# Surrogate-model predictions for possibly hypothetical materials (not first-principles results)

With ML-r2SCAN with HSE06's shift, we obtain for glassy Hf0.5Y0.31La0.19OxNy (N/(N+O) = 0.45) (remark: a learned potential made the glass; this method failed a lab check) an estimated E_Tauc of 3.25 eV.
Calculations on a (131)-oriented V2FeGa3 surface (space group Cmmm, #65) with ML-r²SCAN yield an E_vac − EF of 4.54 eV.
Calculations on amorphous Ge31Ga22S47 with ML-r2SCAN with HSE06's shift (remark: a learned potential made the glass; this method failed a lab check) yield an estimated E_Tauc of 1.02 eV.
Calculations on C4H13Na5O16P2 (space group C2/c, #15) with ML-HSE06 yield an estimated bandgap of 6.88 eV.
Calculations on ZnB2O4 (space group I-42d, #122) with ML-r²SCAN yield a formation energy of -2.33 eV per atom.
With ML-r2SCAN+U, we obtain for ScCo5O10 (space group Ima2, #46) a hole mass of 7.4 m0.
Calculations on P21/m HfTe3(001) on I-42d CuInS2(110) with ML-r2SCAN+rVV10 (remark: this method failed a lab check) yield a separation work of 0.34 J/m2.
With ML-r2SCAN+U, we obtain for Sr6Ca6Br11Cl11O2 (space group P-1) (at 300 K) a κ_lat without phonon-isotope scattering of 0.52 W/(m K).
With ML-r2SCAN+rVV10, we obtain for bilayer CoNiS4 (remark: this method failed a lab check) an interfacial work of separation of 0.791 J/m2.
With ML-r2SCAN+rVV10, we obtain for glassy Sb71Se11Si2Te16 (remark: a learned potential made the glass) a formation energy per atom (E_form) of 0.06 eV per atom.
With ML-r2SCAN+rVV10, we obtain for V2H27C23NOF4 (space group R3m, #160) an average electron effective mass of 21.4 m0.
With ML-r²SCAN, we obtain for Pt in Al at 550 K a grain boundary segregation free energy of -0.57 eV.
Calculations on an a-Ba0.9Bi0.1O1.05/GaN stack with ML-r2SCAN with hybrid band edges (remark: a learned potential made the glass; this method failed a lab check) yield a CBO (barrier for electrons) of 0.60 eV.
Calculations on Ba2ZrIr16Pd11Pt2 (space group R3m) with ML-r²SCAN yield a bulk resistivity at room temperature of 48 μΩ·cm.
With ML-r2SCAN with HSE06 band edges, we obtain for Lu5Si3 on Si(110) (remark: this method failed a lab check) a Schottky barrier Φn of 0.34 eV.
With an ML model of a dielectric-dependent hybrid + spin-orbit coupling, we obtain for β-Ga2O3/β-In0.5Al0.5GaO3 on β-AlIn0.25Ga0.75O3(−201) (remark: this method failed a lab check) a conduction band offset of β-Al0.5In0.5GaO3 with respect to β-Ga2O3 of 0.11 eV.
Calculations on Mg2Ga2O5 (space group P-1, #2) with ML-r²SCAN yield a formation energy of -2.48 eV per atom.
Calculations on glassy Ga0.7In0.21Zn0.09O1.455 with ML-r2SCAN+rVV10 (remark: a learned potential made the glass) yield a gravimetric density of 5.65 g cm⁻³.
Calculations on ScTe5 (space group P3m1, #156) with ML-r2SCAN+rVV10 yield a formation energy of -0.51 eV per atom.
With ML-r2SCAN+U, we obtain for K2TlNdBr6 (space group P21/c) a formation energy of -1.87 eV per atom.
With ML-r²SCAN, we obtain for ZrLa on amorphous SiO2 (remark: a learned potential made the glass) a work of adhesion Wad for rigid separation of 2.46 J/m2.
With ML-r2SCAN, quasi-harmonic to first order, we obtain for Na5Sr6In7 (space group P4/nbm, #125) a direction-averaged linear expansion coefficient αL(300 K) computed with the r2SCAN functional of 25.6 ×10⁻⁶ K⁻¹.
Calculations on amorphous Al68N32 with ML-r²SCAN (remark: a learned potential made the glass) yield a gravimetric density of 2.73 g cm⁻³.
Calculations on ZrB8C7 (space group R-3m, #166) with ML-r²SCAN (remark: without LO-TO splitting) yield a top zone-centre optical mode of 1312 cm^-1.
Calculations on v_{Co}^× in CoNi2 (space group Fm-3m, #225) (in the cobalt-rich limit) with ML-r²SCAN yield a formation enthalpy of 1.67 eV.
With ML-HSE06, we obtain for Sn3MgPtO6 (space group R-3c, #167) an electronic contribution to the dielectric constant of 5.82.
With an ML model of a dielectric-dependent hybrid + spin-orbit coupling, we obtain for La0.5Bi0.5Al0.25Sc0.75O3/KNbO3 on PbHf0.75Sn0.25O3(001) (remark: this method failed a lab check) a conduction band offset of KNbO3 with respect to La0.5Bi0.5Al0.25Sc0.75O3 of -1.49 eV.
Calculations on a (331)-oriented In2MoCo surface (space group Fm-3m, #225) with ML-r2SCAN+rVV10 yield an E_vac − EF of 4.38 eV.
With ML-r²SCAN, we obtain for v_{Fe}^× in Fe5B2P (space group I4/mcm, #140) (in the iron-rich limit) a formation enthalpy of 1.12 eV.
With ML-r2SCAN with HSE06 band edges, we obtain for Li_{i} in Li2CuO2 (space group Amm2, #38) (growth conditions giving the lowest defect formation energy) (remark: further charges may be stable) a formation energy for EF in the middle of the band gap of 1.46 eV.
Calculations on v_{S}^× in AgCu2AlS4 (space group P-3m1, #164) (in the sulfur-rich limit) with ML-HSE06 yield a formation enthalpy of 0.96 eV.
Calculations on glassy Al0.94Si0.06OxNy (N/(N+O) = 0.81) with ML-r2SCAN+rVV10 (remark: a learned potential made the glass) yield a gravimetric density of 3.11 g cm⁻³.